H2S (space group Pbcm) / ML-HSE06 / predicted energy gap: 5.44 eV
Ca$_{24}$Co$_5$TiO$_{36}$ (space group P-3, trigonal) / ML-HSE06 / predicted energy gap: 2.44 eV
Ac(OH)$_3$ (space group P-1, triclinic) / ML-HSE06 / predicted energy gap: 5.56 eV
In$_2$HfI$_2$Br$_4$ (space group C2/m, monoclinic) / ML-HSE06 / predicted energy gap: 3.07 eV